Estimated by a model fitted to DFT

compound & symmetry & case & functional & result \\
\hline
ferroelectric orthorhombic hafnium oxide & - & O-Ni pair (O$_{\mathrm{i}}$–Ni$_{\mathrm{Hf}}$) & surrogate HSE06 & association energy (n-type limit, E$_F$ = E$_c$, energy released on pairing) -0.11 eV \\
diamond cubic Si & Fd-3m & interstitial Cl next to interstitial Co & ML-estimated HSE06 & association energy (neutral defects, energy released on pairing) 0.93 eV \\